Surrogate-model predictions

InGaZnO4 [P2/m], nearest-neighbor pair of a P atom occupying an O site and substitutional Mn on the In sublattice, an ordered alloy by ML-predicted HSE06 (remark: shallow levels aren't counted) => thermodynamic +3/+1 level above the valence band 1.54 eV
HfO2 [Pca21], substitutional La on the Hf sublattice beside a Fe_Hf substitution by ML-predicted HSE06 (remark: shallow levels aren't counted) => thermodynamic charge transition level (-2/-3) from the valence band 3.59 eV
zinc-blende SiGe, single Li interstitial next to Br occupying one Ge site, an ordered alloy by ML-estimated HSE06 (remark: shallow levels aren't counted) => transition level above valence band (+2/+1) 0.58 eV
rock-salt MgO, nearest-neighbour configuration of Cl at a site normally held by O and the Mg monovacancy by ML-predicted HSE06 (remark: shallow levels aren't counted) => +1/0 level relative to the VBM 0.72 eV
h-BN, nearest-neighbour configuration of one Si atom in place of a host B atom and the Ti-on-B substitution by estimated HSE06 (remark: shallow levels aren't counted) => +2/+1 level relative to the VBM 1.79 eV
2H-WSe2, complex of a Mg_W substitution and Ti at a W site by ML-estimated HSE06 (remark: shallow levels aren't counted) => transition level above valence band (-1/-2) 0.8 eV
alpha-Al2O3, Mo_Al-Ni_Al complex by ML-HSE06 (remark: shallow levels aren't counted) => thermodynamic -3/-4 level above the valence band 7.96 eV
hafnon, HfSiO4, complex of Ag in place of one Hf atom and an In atom occupying a Hf site by ML-HSE06 (remark: shallow levels aren't counted) => transition level above valence band (+1/0) 0.15 eV
alpha-quartz SiO2 [P3221], Cu on Si's site next to interstitial Li by ML-HSE06 (remark: shallow levels aren't counted) => transition level above valence band (-1/-2) 4.39 eV
fluorite CeO2, single Cl interstitial paired with Ga substituting for O at nearest-neighbour distance by surrogate HSE06 (remark: shallow levels aren't counted) => ε(0/-1) − E_V 2.84 eV
rutile SnO2, S on O's site next to Zn on Sn's site by ML-estimated HSE06 (remark: shallow levels aren't counted) => thermodynamic +5/+4 level above the valence band 0.51 eV
wurtzite BeO [P63mc], Cr_i interstitial beside Li in place of one Be atom by ML-predicted HSE06 (remark: shallow levels aren't counted) => position of the 0/-1 level above the VBM 6.68 eV
cubic diamond (C), O_C-Ni_i complex by ML-estimated HSE06 (remark: shallow levels aren't counted) => transition level above valence band (-1/-2) 4.9 eV
zinc-blende CdTe [F-43m], Cl at an interstitial site with Ca occupying one Cd site as its nearest neighbour by surrogate HSE06 (remark: shallow levels aren't counted) => E(+1/-1) − E_VBM 0.59 eV
β-Si3N4, Mn replacing a Si atom next to Ta in place of one Si atom by estimated HSE06 (remark: shallow levels aren't counted) => position of the -2/-3 level above the VBM 5.55 eV
anatase TiO2 [I41/amd], complex of arsenic in place of one titanium atom and sulfur substituting for oxygen by ML-HSE06 (remark: shallow levels aren't counted) => +3/+1 ionization level above the VBM 2.12 eV
wurtzite GaN [P63mc], interstitial Ga next to interstitial Ni by ML-HSE06 (remark: shallow levels aren't counted) => +3/+1 level relative to the VBM 1.92 eV
c-indium sesquioxide, pair made of As at the O position and vanadium in an interstitial position by estimated HSE06 hybrid DFT (remark: shallow levels aren't counted) => charge-state transition level (8+/6+) referenced to the VBM 0.58 eV
3C-SiC [F-43m], Al_Si-Re_Si complex by surrogate HSE06 (remark: shallow levels aren't counted) => transition level for +2/+1 relative to the VBM 0.79 eV
zinc-blende GaAs [F-43m], F on As's site next to Zr on Ga's site by ML-estimated HSE06 (remark: shallow levels aren't counted) => transition level for +1/-1 relative to the VBM 0.92 eV
monoclinic ZrO2, Be_i defect and a single Ba atom replacing Zr on neighbouring sites by surrogate HSE06 (remark: shallow levels aren't counted) => energy of the +2/0 transition above the valence band top 1.18 eV
rutile GeO2, complex of B on the Ge site and In in place of one Ge atom by ML-HSE06 (remark: shallow levels aren't counted) => transition level for +1/0 relative to the VBM 0.07 eV
cuprite Cu2O, extra, interstitial beryllium atom next to an extra, interstitial chlorine atom by surrogate HSE06 (remark: shallow levels aren't counted) => E(0/-1) − E_VBM 1.97 eV
sphalerite (ZnS), Sr_Zn substitutional defect and Mn at an interstitial site on neighbouring sites by surrogate HSE06 (remark: shallow levels aren't counted) => ε(+1/0) above the valence band maximum 2.64 eV